Estimates from a network trained on simulations for known or invented materials (not simulated directly):

[ML-r²SCAN] Sn3O4 (No. 55) (remark: without LO-TO splitting): maximum zone-center phonon frequency (no LO-TO splitting) = 609 cm⁻¹
[ML-r2SCAN+U] Li2FeRhO4 (P2/m) (remark: without LO-TO splitting): maximum zone-center phonon frequency (no LO-TO splitting) = 605 cm⁻¹
[ML-r2SCAN+rVV10] Cs2Ba3Cu2Sb2Se10 (C2/m) (remark: without LO-TO splitting): maximum zone-center phonon frequency (no LO-TO splitting) = 260 cm⁻¹
[ML-r²SCAN] In2(TeO3)3 (No. 62) (remark: without LO-TO splitting): maximum zone-center phonon frequency (no LO-TO splitting) = 786 cm⁻¹
[ML-r2SCAN0] Cs4Re2O9 (No. 4) (remark: without LO-TO splitting): maximum zone-center phonon frequency (no LO-TO splitting) = 978 cm⁻¹
[ML-r2SCAN+rVV10] CoTe (No. 155) (remark: without LO-TO splitting): maximum zone-center phonon frequency (no LO-TO splitting) = 221 cm⁻¹
[ML-r²SCAN] SnTaSbO6 (P42nm) (remark: without LO-TO splitting): maximum zone-center phonon frequency (no LO-TO splitting) = 800 cm⁻¹
[ML-r2SCAN+U] TmAl3V3Bi2F18 (No. 5) (remark: without LO-TO splitting): maximum zone-center phonon frequency (no LO-TO splitting) = 639 cm⁻¹
[ML-r²SCAN] Ga5As3Te2Se (No. 25) (remark: without LO-TO splitting): maximum zone-center phonon frequency (no LO-TO splitting) = 272 cm⁻¹
[ML-r²SCAN] Ce2P2Se (No. 164) (remark: without LO-TO splitting): maximum zone-center phonon frequency (no LO-TO splitting) = 281 cm⁻¹
[ML-r2SCAN+rVV10] MgTa7Zn2As9 (R-3m) (remark: without LO-TO splitting): maximum zone-center phonon frequency (no LO-TO splitting) = 292 cm⁻¹
[ML-PBEsol+U] YCu2InO4 (No. 164) (remark: without LO-TO splitting): maximum zone-center phonon frequency (no LO-TO splitting) = 711 cm⁻¹
[ML-r2SCAN+rVV10] Si3Ge2BP (No. 2) (remark: without LO-TO splitting): maximum zone-center phonon frequency (no LO-TO splitting) = 726 cm⁻¹
[ML-r2SCAN+U] ZnGa2Ni8PbO14 (Cmmm) (remark: without LO-TO splitting): maximum zone-center phonon frequency (no LO-TO splitting) = 623 cm⁻¹
[ML-r2SCAN+U] Fr2NaFeF6 (No. 225) (remark: without LO-TO splitting): maximum zone-center phonon frequency (no LO-TO splitting) = 479 cm⁻¹
[ML-r2SCAN+U] CdFeInO4 (No. 74) (remark: without LO-TO splitting): maximum zone-center phonon frequency (no LO-TO splitting) = 628 cm⁻¹